Machine-learning estimates for materials that may not exist (not simulated directly)

PtRhCo2 (P4/mmm), (110) surface | ML-r2SCAN meta-GGA | surface formation energy 2.2 J/m2
Sc4B3C4 (Cmmm), (021) surface | ML-r²SCAN+rVV10 | surface formation energy 2.1 J/m2